Approximate values from a learned model for known or invented materials

[ML-r2SCAN meta-GGA] Nb2Se3 (P21/m): E-modulus = 104 GPa
[ML-r2SCAN+rVV10] CsCdRhBr6 (P312): predicted Eg (direct) = 1.98 eV